Approximate values from a learned model (not first-principles results).

[ML-DFT-r2SCAN] Ba2MgB6O12 (#148): αh = 8.0
[ML-DFT-r2SCAN] Li2MoSe2SO12 (#9): αh = 9.2
[ML-r2SCAN+rVV10 and r2SCAN] strontium iodate (#4): αh = 7.2
[ML-DFT-r2SCAN] YIn2GeClO5 (Cmcm): αh = 4.1
[ML-DFT-r2SCAN] MgB2C2N2 (#164): αh = 1.07
[ML-DFT-r2SCAN] Mg4In2O7 (#194): αh = 5.2
[ML-DFT-r2SCAN] Nd2Be2Ru2W12S2O29 (#2): αh = 2.96
[ML-DFT-r2SCAN] CsV (#221): αh = 2.35